Q: What does ML-r2SCAN meta-GGA give for a dilute Si solute in Ru (space group Fm-3m)?
A: The dissolution energy from the elemental solute is -0.69 eV.

Q: What does ML-HSE06 hybrid DFT give for BaHfO4Rb2 (space group P2/c)?
A: The estimated bandgap energy is 4.53 eV.

Q: What does ML-r2SCAN meta-GGA give for B2 Mg0.5Hg0.5?
A: The incompressibility is 56 GPa.

Q: What does ML-HSE06 hybrid DFT give for C replacing N in MgN6Si2Sr4 (space group Fddd) (remark: further charges may be stable)?
A: The (0/−1) charge transition level above the VBM is 1.27 eV.

Task: estimate the ML-r2SCAN+rVV10 result for the (111) surface of InSe2I5 (space group I4/mcm).
Answer: surface energy 0.17 J m-2

Q: What does ML-r2SCAN+rVV10 give for a vanadium(110)/Al-ended Ti2AlN(0001) stack (remark: this method failed a lab check)?
A: The separation work is 4.08 J m-2.

Q: What does ML-r2SCAN meta-GGA give for CuMgTeB (space group Pmm2)?
A: The G-modulus is 33.0 GPa.

Q: What does ML-r2SCAN meta-GGA give for Mg2Co2Te3Se (space group P-4m2)?
A: The G-modulus is 17.0 GPa.

Task: estimate the ML-r2SCAN+rVV10 with HSE06 band edges result for fcc aluminum(111) on an orthorhombic phosphorus(010) substrate (remark: this method failed a lab check).
Answer: electron Schottky barrier 0.27 eV

Q: What does ML-r2SCAN meta-GGA give for the (10-11) surface of Y2ZrMnZnGe5 (space group P-3m1)?
A: The surface energy is 1.10 J m-2.

Q: What does ML-HSE06 + SOC give for the In0.1875Al0.0625Ga0.75As/GaAs0.625P0.375 heterojunction, (110) orientation, at the in-plane lattice constant of MgS (remark: this method failed a lab check)?
A: The valence band offset E_v(In0.1875Al0.0625Ga0.75As) − E_v(GaAs0.625P0.375) is 0.19 eV.

Task: estimate the ML-r2SCAN+rVV10 result for AlIS (space group Pca21).
Answer: enthalpy of formation -1.01 eV/atom

Q: What does an ML model of the study of a defect (r2SCAN, against HSE06's band edges) give for Pd on Ni's site in KNi2GaO6 (space group P-31m) (remark: further charges may be stable)?
A: The defect formation energy (DFE) with E_F at the center of the band gap, under defect-favoring growth conditions is 0.59 eV.

Q: What does ML-r2SCANh give for Al4Ba3O12Sr3 (space group P21) (remark: without LO-TO splitting)?
A: The highest optical phonon frequency at Γ is 846 cm^-1.

Q: What does ML-r2SCAN+rVV10 give for Hf0.68B0.1H0.22 glass (2.213 g/cc) (remark: a learned potential made the glass)?
A: The elastic modulus is 115 GPa.

Q: What does ML-r2SCAN meta-GGA give for Au2Cu3FeS6 (space group P-1) (remark: without LO-TO splitting)?
A: The highest optical phonon frequency at Γ is 379 cm^-1.

Q: What does ML-r2SCAN meta-GGA give for Co in hcp Co at 850 K?
A: The free energy of grain boundary segregation is -0.10 eV.

Task: estimate the ML-r2SCAN meta-GGA result for amorphous zirconia with a RuGa overlayer (remark: a learned potential made the glass; this method failed a lab check).
Answer: eWF 4.08 eV

Task: estimate the ML-r2SCAN meta-GGA result for Mn in Al at 600 K.
Answer: free energy of grain boundary segregation -0.09 eV

Q: What does ML-r2SCAN+rVV10 with HSE06 band edges give for a scandium(0001)/lithium tantalate (11−20) stack?
A: The electron Schottky barrier is 0.73 eV.

Task: estimate the ML-r2SCAN+rVV10 result for B11H17N5O5 (space group C2).
Answer: electron band mass 5.6 mₑ

Q: What does ML-HSE06 with spin-orbit coupling where it matters, over all directions give for Al3O7ScSr (space group P21)?
A: The electron band mass is 0.49 mₑ.

Q: What does ML-r2SCAN meta-GGA give for silicon indium zirconium oxynitride glass (In/(Si+In+Zr) = 0.22, Zr/(Si+In+Zr) = 0.08, N/(N+O) = 0.48) (remark: a learned potential made the glass)?
A: The ε(0) is 10.3.

Task: estimate the ML-HSE06 + SOC result for the In0.875Ga0.125As0.8125Sb0.1875/aluminum antimonide heterojunction, (001) orientation, at the in-plane lattice constant of InAs (remark: this method failed a lab check).
Answer: conduction band offset E_c(AlSb) − E_c(In0.875Ga0.125As0.8125Sb0.1875) 1.31 eV